Estimates for ideal, clean interfaces

Formula; Theory; Remark; Work of separation W_sep [J/m^2]
Zr2InN(0001) [P63/mmc] deposited on HfIr3(110) [Pm-3m]; ML-estimated r2SCAN+rVV10; -; 5.51
HfC(100) [Fm-3m] deposited on In(001) [I4/mmm]; ML-estimated r2SCAN+rVV10; -; 1.63
CoPt(100) [P4/mmm] deposited on GaN(110) [F-43m]; ML-estimated r2SCAN+rVV10; this method failed a lab check: work of separation; 2.4
CoGa3(001) [P42/mnm] deposited on NbO(100) [Pm-3m]; ML-estimated r2SCAN+rVV10; -; 3.57
BiOCl(001) (matlockite structure) with a Na(110) overlayer; ML-estimated r2SCAN+rVV10; this method failed a lab check: a work of adhesion's change between two substrates; 0.64
Cmcm SrSn(111) on I41md NbP(001); ML-estimated r2SCAN+rVV10; -; 2.59
Ru7B3(10-10) [P63mc] deposited on RuB2(001) [Pmmn]; ML-estimated r2SCAN+rVV10; -; 5.23
Co2FeAl(110) [Fm-3m] deposited on CdS(100) [F-43m]; ML-estimated r2SCAN+rVV10; this method failed a lab check: work of separation; 2.12
CoAl2O4(100) [Fd-3m] deposited on NdOCl(001) [P4/nmm]; ML-estimated r2SCAN+rVV10; -; 1.54
Ni2B(110) [I4/mcm] deposited on Be(0001) [P63/mmc]; ML-estimated r2SCAN+rVV10; -; 4.43
Ti2C(111) [Fd-3m] deposited on LaCd(111) [Pm-3m]; ML-estimated r2SCAN+rVV10; -; 2.52
CuAu(101) on Ti-ended Ti3SiC2(0001) (312 MAX structure); ML-estimated r2SCAN+rVV10; this method has passed no lab check, and failed one on pairs that react; 3.99
Ni3Se2(01-12) [R32] deposited on LaPb3(100) [Pm-3m]; ML-estimated r2SCAN+rVV10; -; 1.11
Ta5Si3(110) [I4/mcm] deposited on Ti(0001) [P63/mmc]; ML-estimated r2SCAN+rVV10; -; 5.07